Surrogate-model predictions for real and hypothetical materials (not calculations):

ML-r2SCAN run on Li2Mg3GeO6 (C2/m) finished: energy offset between the first and second valence bands = 0.012 eV
ML-r²SCAN+rVV10 run on Y2HgI6 (P-31m) finished: energy offset between the first and second valence bands = 0.884 eV
ML-r²SCAN+rVV10 run on C11H12ClN3S2 (P-1) finished: energy offset between the first and second valence bands = 0.032 eV
ML-r2SCAN run on Pd8GeS6 (Pmn2_1) finished: energy offset between the first and second valence bands = 0.006 eV
ML-r2SCAN run on NdB2O4Cl (P4/mmm) finished: energy offset between the first and second valence bands = 0.015 eV
ML-r2SCAN run on Cs3AcU2O9 (P-3m1) finished: energy offset between the first and second valence bands = 0.008 eV
ML-r²SCAN+rVV10 run on AsS (Pbcn) finished: energy offset between the first and second valence bands = 0.009 eV
ML-r2SCAN run on Ba6Sr3Zr6GeO23 (C2/c) finished: energy offset between the first and second valence bands = 0.000 eV